Crystal; Method; Remark; Schottky barrier to the conduction band [eV]
rhombohedral RbTmS2(10-14) contacted by hexagonal Zr(0001); ML-r2SCAN+rVV10 with HSE06 band edges; "this method failed a lab check; 4f levels left out"; 0.33